Estimates for ideal, clean interfaces

hexagonal Sc<sub>2</sub>O<sub>2</sub>S(0001)/cubic CdTe(111)B interface by ML-estimated r2SCAN+rVV10 -> work of separation W<sub>sep</sub> 0.33 J/m2
P-6m2 ZrTe(10-10) on I4/mmm NbGa3(112) by ML-estimated r2SCAN+rVV10 -> work of separation W<sub>sep</sub> 0.85 J/m2
Ir(111)/TiSi-ended Mn5Si3-type Ti<sub>5</sub>Si<sub>3</sub>(10−11) stack by ML-estimated r2SCAN+rVV10 (remark: this method has passed no lab check, and failed one on pairs that react) -> work of separation W<sub>sep</sub> 5.17 J/m2
hexagonal AlTi<sub>4</sub>N<sub>3</sub>(0001)/cubic Cs(111) interface by ML-estimated r2SCAN+rVV10 -> work of separation W<sub>sep</sub> 0.98 J/m2
R-3c Cr2O3(0001) on P63/mmc BaAgSb(0001) by ML-estimated r2SCAN+rVV10 -> work of separation W<sub>sep</sub> 1.64 J/m2
tetragonal NbTe<sub>4</sub>(110)/tetragonal TbPO<sub>4</sub>(100) interface by ML-estimated r2SCAN+rVV10 (remark: this method failed a lab check: work of separation) -> work of separation W<sub>sep</sub> 0.3 J/m2
Pm-3m HoMg(100) on Im-3m Fe(110) by ML-estimated r2SCAN+rVV10 -> work of separation W<sub>sep</sub> 3.01 J/m2
tetragonal Y<sub>2</sub>BiO<sub>2</sub>(001)/orthorhombic SrHfO<sub>3</sub>(010) interface by ML-estimated r2SCAN+rVV10 (remark: this method failed a lab check: work of separation) -> work of separation W<sub>sep</sub> 1.13 J/m2
orthorhombic CrB(010)/trigonal Ge<sub>2</sub>Sb<sub>2</sub>Te<sub>5</sub>(0001) interface by ML-estimated r2SCAN+rVV10 (remark: this method failed a lab check: work of separation) -> work of separation W<sub>sep</sub> 2.01 J/m2
P4/nmm LaSF(001) on I-42m Cu2ZnSiTe4(001) by ML-estimated r2SCAN+rVV10 -> work of separation W<sub>sep</sub> 0.9 J/m2
cubic TaC(100)/cubic TaRuSb(100) interface by ML-estimated r2SCAN+rVV10 (remark: this method failed a lab check: work of separation) -> work of separation W<sub>sep</sub> 2.17 J/m2
tetragonal TaP(103)/rhombohedral Al<sub>2</sub>O<sub>3</sub>(01-12) interface by ML-estimated r2SCAN+rVV10 (remark: this method failed a lab check: work of separation) -> work of separation W<sub>sep</sub> 0.7 J/m2
TaN(11-20) (P-62m)/rhombohedral LiPb(11-20) interface by ML-estimated r2SCAN+rVV10 -> work of separation W<sub>sep</sub> 1.58 J/m2
cubic LaCd(100)/cubic TiN(100) interface by ML-estimated r2SCAN+rVV10 -> work of separation W<sub>sep</sub> 1.63 J/m2
orthorhombic Pt<sub>2</sub>Ge<sub>3</sub>(201)/rhombohedral Pt<sub>2</sub>Te<sub>3</sub>(0001) interface by ML-estimated r2SCAN+rVV10 -> work of separation W<sub>sep</sub> 0.79 J/m2
Pm-3m SrMg(110) on P41212 SiO2(100) by ML-estimated r2SCAN+rVV10 (remark: this method failed a lab check: work of separation) -> work of separation W<sub>sep</sub> 2.79 J/m2
cubic Pt(111)/orthorhombic ScGe<sub>2</sub>(021) interface by ML-estimated r2SCAN+rVV10 -> work of separation W<sub>sep</sub> 3.78 J/m2
Pm-3m NbO(100) on P4/mbm V3B2(100) by ML-estimated r2SCAN+rVV10 -> work of separation W<sub>sep</sub> 5.37 J/m2
Ca(001)/lithium niobate-type LiNbO<sub>3</sub>(11−20) stack by ML-estimated r2SCAN+rVV10 (remark: this method failed a lab check: a work of adhesion's change between two substrates) -> work of separation W<sub>sep</sub> 1.72 J/m2
cubic HoTl(110)/hexagonal MoC(10-10) interface by ML-estimated r2SCAN+rVV10 -> work of separation W<sub>sep</sub> 3.23 J/m2
P63/mmc Ta3AlC2(0001) on P4/mbm RbAlF4(001) by ML-estimated r2SCAN+rVV10 (remark: this method failed a lab check: work of separation) -> work of separation W<sub>sep</sub> 0.4 J/m2
cubic LaPd<sub>3</sub>(100)/hexagonal Co(0001) interface by ML-estimated r2SCAN+rVV10 -> work of separation W<sub>sep</sub> 3.06 J/m2
cubic LaMg(100)/trigonal CaZn<sub>2</sub>P<sub>2</sub>(0001) interface by ML-estimated r2SCAN+rVV10 (remark: this method failed a lab check: work of separation) -> work of separation W<sub>sep</sub> 1.9 J/m2
hexagonal Ti<sub>2</sub>InN(0001)/orthorhombic Bi<sub>2</sub>GeO<sub>5</sub>(100) interface by ML-estimated r2SCAN+rVV10 (remark: this method failed a lab check: work of separation) -> work of separation W<sub>sep</sub> 4.69 J/m2